{"compound": "InGaP (In fraction 0.375)/InGaAs (In fraction 0.0625) interface, strained to InP (110)", "method": "ML-HSE06+SOC", "remark": "this method failed a lab check", "hole barrier from the first layer into the second layer [eV]": -0.35}